Surrogate-model predictions for materials that may not exist (not first-principles results):

ML-hybrid DFT (HSE06) gives interstitial S in Mg2SSe [Cm] (remark: further charges may be stable) a transition level above valence band (0/-1) of 2.89 eV. ML-hybrid DFT (HSE06) predicts that Cr at the Mg position in ordered MgTe0.5S0.5 [Cm] (remark: further charges may be stable) has a transition level above valence band (0/-1) of 2.08 eV. ML-r2SCAN with HSE06 band edges gives C at the As position in KNa5AlAs3 [P-1] (remark: further charges may be stable) a transition level above valence band (0/-1) of 0.87 eV. ML-DD-RSH-CAM gives Sr on Cs's site in Cs5TlF6 [C2/m] (remark: further charges may be stable) a transition level above valence band (0/-1) of 6.92 eV. ML-r2SCAN+rVV10 with HSE06 band edges predicts that Ga at the Ge position in germanium(IV) sulfide [I-42d] (remark: further charges may be stable) has a transition level above valence band (0/-1) of 0.82 eV. ML-DD-RSH-CAM predicts that Li at the Ca position in CaSnGeO5 [P-1] (remark: further charges may be stable) has a transition level above valence band (0/-1) of 2.51 eV. ML-r2SCAN+rVV10 with HSE06 band edges gives Ti at the Al position in Rb3Al2As3 [P21/m] (remark: further charges may be stable) a transition level above valence band (0/-1) of 1.74 eV. ML-hybrid DFT (HSE06) predicts that a Rb monovacancy in RbNaGdNbO5 [P4/nmm] (remark: further charges may be stable) has a transition level above valence band (0/-1) of 0.60 eV. ML-r2SCAN with HSE06 band edges predicts that Ga at the Si position in trisilicon tetranitride [Fd-3m] (remark: further charges may be stable) has a transition level above valence band (0/-1) of 0.61 eV. ML-r2SCAN with HSE06 band edges predicts that As on Al's site in Al4AsP3 [P-43m] (remark: further charges may be stable) has a transition level above valence band (0/-1) of 2.18 eV. ML-r2SCAN+rVV10 with HSE06 band edges predicts that Cl at the S position in platinum(IV) sulfide [R-3m] (remark: further charges may be stable) has a transition level above valence band (0/-1) of 1.80 eV. ML-r2SCAN+rVV10 with HSE06 band edges gives Se vacancy in Al5As2PSe3 [Pmm2] (remark: further charges may be stable) a transition level above valence band (0/-1) of 1.40 eV.